Approximate values from a learned model (not first-principles results):

Calculations on a-Si0.4H0.32C0.28 (density 2.085 g/cm³) with ML-r2SCAN+rVV10 (remark: a learned potential made the glass) yield a Young's modulus of 111 GPa.